ML estimates for known or invented materials

[ML-r2SCAN] Ta₃Sb/diamond (100) Schottky contact: interfacial energy = 3.8 J m⁻²
[ML-r2SCAN] BiNbZr₂(221) (P4₂/mmc): WF = 3.6 eV
[ML-HSE06] ordered YAl₀.₅Ga₀.₅O₃ (P2₁/c): high-frequency dielectric constant = 3.8
[ML-HSE06] ReMo₅BaK₉O₂₄ (P1): formation energy per atom = -2.1 eV atom⁻¹
[ML-r²SCAN with hybrid band edges] amorphous Pr0.7Zn0.3O1.35 on GaN (remark: a learned potential made the glass; this method failed a lab check; 4f levels left out): conduction band offset (Pr₀.₇Zn₀.₃O₁.₃₅ minus GaN) = 1.0 eV
[ML-r2SCAN] PtNi₂La₂ (Cmmm): formation energy per atom = -0.6 eV atom⁻¹
[ML-r2SCAN] Sr₂Mg₃Tm₄ (C2/m): formation energy per atom = 0.0 eV atom⁻¹
[ML-r²SCAN+rVV10 with HSE06 band edges] yttrium (0001)/ML bismuth oxybromide (remark: this method failed a lab check): n-type Schottky barrier height = -0.7 eV